Output of a DFT surrogate for real and hypothetical materials (not first-principles results)

[ML-DFT (r2SCAN)] Mg2S3 (P21/m), (10-1) surface: energy of nitrogen adsorption with the regularized-restored SCAN (r²SCAN) functional = 1.63 eV
[ML-r2SCAN with HSE06's shift] non-crystalline SiSrHfOx (Si:Sr:Hf = 43:29:28) (remark: a learned potential made the glass; this method failed a lab check): estimated Tauc gap = 6.07 eV
[ML-r2SCAN+rVV10] non-crystalline niobium titanium aluminum silicon oxide (Ti/(Nb+Ti+Al+Si) = 0.07, Al/(Nb+Ti+Al+Si) = 0.05, Si/(Nb+Ti+Al+Si) = 0.04) (remark: a learned potential made the glass): elastic modulus (E) = 68 GPa
[ML-r2SCAN+rVV10] Ti2N (01-11) surface (P-3m1): surface formation energy = 2.13 J/m^2
[ML-r2SCAN+rVV10 with HSE06 band edges] SrAgP(10-10)/Ba4Ta2O9(10-10) interface: VBM of SrAgP relative to Ba4Ta2O9 = 3.21 eV
[ML-DFT (r2SCAN)] LuSn2Sc (Fm-3m): electron-phonon resistivity at 300 K = 27.2 μΩ·cm
[ML-r2SCAN+rVV10 with HSE06 band edges] LiCu3HfS4 (P-43m), vanadium substituting for Hf (remark: further charges may be stable): E(-/0) - E_VBM = 1.82 eV
[ML-DFT (r2SCAN)] La13Ta3In2Co (P-1): estimated band gap = 0.00 eV
[ML-r2SCAN and HSE06] AgGeF6 (C2/m): static dielectric constant ε0 = 5.95
[ML-r2SCAN with HSE06's shift] non-crystalline Ba-Al-Si-O-N (cation ratio Ba:Al:Si = 42:37:21, N/(N+O) = 0.34) (remark: a learned potential made the glass; this method failed a lab check): estimated Tauc gap = 3.67 eV
[ML-HSE06 with spin–orbit coupling] Ga0.4375In0.5625As–In0.375Al0.625As0.875Sb0.125 heterointerface on a (001) In0.75Al0.25As substrate (remark: this method failed a lab check): CBM of In0.375Al0.625As0.875Sb0.125 relative to In0.5625Ga0.4375As = 0.68 eV
[ML-r2SCAN with HSE06 band edges] Cs2UO2(P2O7) (Pmmn), Nb on U's site (remark: further charges may be stable): E(0/+) - E_VBM = 1.24 eV
[ML-DFT (r2SCAN)] CaPt2Mg (P63/mmc): bulk modulus B = 90 GPa
[ML-DFT (r2SCAN)] Sr3Ca2O5 (P21/m), Sr and Ca on each other's sites, charge: 0: formation energy of a pair of neighbouring anti-site defects = 0.03 eV
[ML-DFT (PBEsol)] Zr3TiMn4Zn4 (Pm): bulk modulus B = 138 GPa
[ML-r2SCAN+U] Sr2Sn3O9 (P21): me* = 0.58 m_e